Estimates, from a fitted model

# ML-estimated bandgap [eV]; ML-estimated incompressibility [GPa]; ML-estimated zero-frequency dielectric constant; ML-estimated thermal conductivity [W/(m K)]
LiP4: 1.44 31.2 10.8 5.5
Ca2Mg2P14Si4Sr9: 1.70 54 14.6 1.54
Bi2La8S15: 1.66 67 29.0 0.84
ZnCo1.99Fe0.01O4: 2.02 226 10.0 10.5
BiKTe2: 0.58 28.4 34.0 0.78
ClPrS: 2.94 66 13.9 1.56
Sr2.94Ca0.06MgSb2O9: 4.37 136 16.4 2.56
AgN2Nb: 1.52 167 35.5 7.4
Rb0.92Tl0.08Sm2CuSe4: 1.50 46.1 14.0 1.06
ClCu3S3Si (No. 160): 2.79 76 8.4 1.17
Ba2NdTaO6: 4.36 139 38.9 1.98
Li4O22SeV6Zr: 2.82 46.9 9.8 2.15
AgBiHfO4: 2.79 91 34.3 1.12
Sc0.38Mn0.62S: 1.63 66 17.3 3.37
Cs2Sn0.7Al0.3I5.93: 1.24 10.1 7.7 0.317
Be0.5Ca0.5S: 4.05 68 10.2 5.1
Cs2AgBi0.12Sb0.88Br6: 2.14 22.9 13.4 0.368
AgH8Cs3F6: 5.32 14.4 5.7 0.60
Cl3PdRb: 2.09 19.1 6.3 1.23
Cl2NTa: 2.67 31.1 12.5 3.60
BaBiCeO6Sr (No. 7): 2.62 105 28.6 1.47
Fm-3m Cs2NaAlI6: 3.67 12.6 6.7 0.356
AsCd9NaP6Sn: 0.94 59 22.7 1.53
GeKP (No. 186): 1.28 40.1 11.1 3.29